# Properties predicted by machine learning for known or invented materials

According to ML-HSE06 with spin–orbit coupling, the AlAs0.5625P0.4375/In0.125Al0.5625Ga0.3125As heterojunction grown on AlAs(001) (remark: this method failed a lab check) has a conduction-band edge of the second layer above that of the first layer of 0.42 eV.

At the ML-HSE06 with spin–orbit coupling level, Hg0.125Zn0.375Cd0.5S0.4375Se0.5625/GaAs0.5625Sb0.4375 on InP(110) (remark: this method failed a lab check) shows a conduction-band edge of the second layer above that of the first layer of 0.38 eV.

According to ML-HSE06 with spin–orbit coupling, the In0.25Ga0.75As0.5Sb0.5/In0.0625Al0.9375As0.3125Sb0.6875 heterojunction grown on GaSb(001) (remark: this method failed a lab check) has a conduction-band edge of the second layer above that of the first layer of 0.82 eV.

According to ML-HSE06 with spin–orbit coupling, In0.5Ga0.5Sb/Zn0.8125Mg0.1875Te on In0.9Ga0.1As(110) (remark: this method failed a lab check) has a conduction-band edge of the second layer above that of the first layer of 0.73 eV.

At the ML-HSE06 with spin–orbit coupling level, the In0.125Ga0.875N/In0.125Al0.8125Ga0.0625N heterojunction grown on GaN(10−10) (remark: this method failed a lab check) shows a conduction-band edge of the second layer above that of the first layer of 0.78 eV.

According to ML-HSE06 with spin–orbit coupling, GaAs0.8125P0.1875/Al0.875Ga0.125As0.25P0.75 on GaAs0.375P0.625(001) (remark: this method failed a lab check) has a conduction-band edge of the second layer above that of the first layer of -0.45 eV.

According to ML-HSE06 with spin–orbit coupling, the In0.75Al0.25As0.875Sb0.125/In0.8125Ga0.1875As0.6875P0.3125 heterojunction grown on GaSb(001) (remark: this method failed a lab check) has a conduction-band edge of the second layer above that of the first layer of -0.16 eV.

At the ML-HSE06 with spin–orbit coupling level, In0.25Ga0.75As/Al0.125Ga0.875As on AlAs0.5625P0.4375(001) (remark: this method failed a lab check) shows a conduction-band edge of the second layer above that of the first layer of 0.33 eV.

According to ML-HSE06 with spin–orbit coupling, InP/In0.8125Al0.1875As0.0625P0.9375 on Al0.9375Ga0.0625As(001) (remark: this method failed a lab check) has a conduction-band edge of the second layer above that of the first layer of 0.25 eV.

According to ML-HSE06 with spin–orbit coupling, the GaAs/In0.4375Al0.1875Ga0.375P heterojunction grown on GaAs(001) (remark: this method failed a lab check) has a conduction-band edge of the second layer above that of the first layer of 0.29 eV.

At the ML-HSE06 with spin–orbit coupling level, the GaSb/CdS0.75Te0.25 heterojunction grown on InP(001) (remark: this method failed a lab check) shows a conduction-band edge of the second layer above that of the first layer of -0.78 eV.

At the ML-HSE06 with spin–orbit coupling level, the In0.3125Al0.5Ga0.1875As/In0.25Ga0.75P heterojunction grown on In0.0625Al0.9375P(110) (remark: this method failed a lab check) shows a conduction-band edge of the second layer above that of the first layer of 0.35 eV.

At the ML-HSE06 with spin–orbit coupling level, the Zn0.625Mg0.375S/GaAs0.5625P0.4375 heterojunction grown on GaAs(001) (remark: this method failed a lab check) shows a conduction-band edge of the second layer above that of the first layer of -0.03 eV.

According to ML-HSE06 with spin–orbit coupling, the MgSe0.1875Te0.8125/In0.875Al0.125P heterojunction grown on InSb(001) (remark: this method failed a lab check) has a conduction-band edge of the second layer above that of the first layer of -1.32 eV.

At the ML-HSE06 with spin–orbit coupling level, the InP/In0.3125Al0.6875As0.9375Sb0.0625 heterojunction grown on InP(001) (remark: this method failed a lab check) shows a conduction-band edge of the second layer above that of the first layer of 0.45 eV.

According to ML-HSE06 with spin–orbit coupling, In0.375Al0.1875Ga0.4375As/GaAs0.5625P0.4375 on In0.125Ga0.875As(001) (remark: this method failed a lab check) has a conduction-band edge of the second layer above that of the first layer of 0.33 eV.

At the ML-HSE06 with spin–orbit coupling level, the Si/Si0.71875Ge0.28125 heterojunction grown on GaSb(110) (remark: this method failed a lab check) shows a conduction-band edge of the second layer above that of the first layer of 0.08 eV.

At the ML-HSE06 with spin–orbit coupling level, the In0.0625Ga0.9375As/In0.125Al0.125Ga0.75As heterojunction grown on InP(001) (remark: this method failed a lab check) shows a conduction-band edge of the second layer above that of the first layer of 0.09 eV.

At the ML-HSE06 with spin–orbit coupling level, the In0.5625Ga0.4375P/In0.1875Ga0.8125P heterojunction grown on GaAs(110) (remark: this method failed a lab check) shows a conduction-band edge of the second layer above that of the first layer of 0.08 eV.

At the ML-HSE06 with spin–orbit coupling level, InAs0.875Sb0.125/Zn0.9375Cd0.0625Te on InAs(110) (remark: this method failed a lab check) shows a conduction-band edge of the second layer above that of the first layer of 1.50 eV.

According to ML-HSE06 with spin–orbit coupling, In0.125Al0.1875Ga0.6875As/In0.375Ga0.625As0.5625P0.4375 on GaAs(110) (remark: this method failed a lab check) has a conduction-band edge of the second layer above that of the first layer of -0.12 eV.

According to ML-HSE06 with spin–orbit coupling, the In0.125Ga0.875As0.625Sb0.375/InP heterojunction grown on InP(001) (remark: this method failed a lab check) has a conduction-band edge of the second layer above that of the first layer of 0.01 eV.

According to ML-HSE06 with spin–orbit coupling, the Ge/InP heterojunction grown on GaAs(001) (remark: this method failed a lab check) has a conduction-band edge of the second layer above that of the first layer of -0.08 eV.

At the ML-HSE06 with spin–orbit coupling level, the InAs/In0.625Al0.375As heterojunction grown on GaSb(001) (remark: this method failed a lab check) shows a conduction-band edge of the second layer above that of the first layer of 0.47 eV.

According to ML-HSE06 with spin–orbit coupling, MgS0.4375Te0.5625/In0.4375Al0.5625As0.125Sb0.875 on GaSb(001) (remark: this method failed a lab check) has a conduction-band edge of the second layer above that of the first layer of -0.21 eV.

According to ML-HSE06 with spin–orbit coupling, the Al0.8125Ga0.1875P/In0.9375Al0.0625P heterojunction grown on GaP(001) (remark: this method failed a lab check) has a conduction-band edge of the second layer above that of the first layer of -0.01 eV.

At the ML-HSE06 with spin–orbit coupling level, the In0.1875Ga0.8125Sb/In0.625Al0.375As0.5Sb0.5 heterojunction grown on GaSb(001) (remark: this method failed a lab check) shows a conduction-band edge of the second layer above that of the first layer of -0.09 eV.

According to ML-HSE06 with spin–orbit coupling, the ZnS0.1875Se0.8125/Si heterojunction grown on In0.25Ga0.75As(110) (remark: this method failed a lab check) has a conduction-band edge of the second layer above that of the first layer of -0.26 eV.

At the ML-HSE06 with spin–orbit coupling level, the In0.875Ga0.125As/Al0.625Ga0.375As0.4375Sb0.5625 heterojunction grown on InP(001) (remark: this method failed a lab check) shows a conduction-band edge of the second layer above that of the first layer of 1.21 eV.

According to ML-HSE06 with spin–orbit coupling, the In0.5Ga0.5As/In0.3125Al0.6875As0.75P0.25 heterojunction grown on In0.25Ga0.75As(001) (remark: this method failed a lab check) has a conduction-band edge of the second layer above that of the first layer of 0.70 eV.

At the ML-HSE06 with spin–orbit coupling level, the Al0.75Ga0.25P/In0.0625Ga0.9375As0.4375P0.5625 heterojunction grown on GaAs(001) (remark: this method failed a lab check) shows a conduction-band edge of the second layer above that of the first layer of 0.43 eV.

According to ML-HSE06 with spin–orbit coupling, the In0.1875Al0.8125Sb/InP heterojunction grown on GaSb(110) (remark: this method failed a lab check) has a conduction-band edge of the second layer above that of the first layer of -1.06 eV.